Surrogate-model predictions

estimated r2SCAN+rVV10 run on tetragonal Pd4S(001)/antiferroelectric PbZrO3(001) (remark: this method failed a lab check: work of separation) finished: work of separation W_sep = 1.52 J/m²
estimated r2SCAN+rVV10 run on monoclinic Sr2B2O5(100)/orthorhombic OsAs2(010) finished: work of separation W_sep = 0.41 J/m²
estimated r2SCAN+rVV10 run on monoclinic TaSb2(10-1)/CsCl-type HoMg(100) finished: work of separation W_sep = 2.48 J/m²
estimated r2SCAN+rVV10 run on hexagonal TiB2(0001)/monoclinic La2Si2O7(001) (remark: this method failed a lab check: work of separation) finished: work of separation W_sep = 1.85 J/m²
estimated r2SCAN+rVV10 run on cubic TaN(100)/NaCl-type KH(100) (remark: this method failed a lab check: work of separation) finished: work of separation W_sep = 0.75 J/m²
estimated r2SCAN+rVV10 run on bct In(001)/distorted antiperovskite Ca3AsN(100) (remark: this method failed a lab check: work of separation) finished: work of separation W_sep = 1.03 J/m²
estimated r2SCAN+rVV10 run on CsCl-type ErMg(110)/orthorhombic Ni2Si(100) finished: work of separation W_sep = 3.66 J/m²
estimated r2SCAN+rVV10 run on Sb(0001)/HfSiO4(101) (zircon structure) (remark: this method failed a lab check: a work of adhesion's change between two substrates) finished: work of separation W_sep = 0.45 J/m²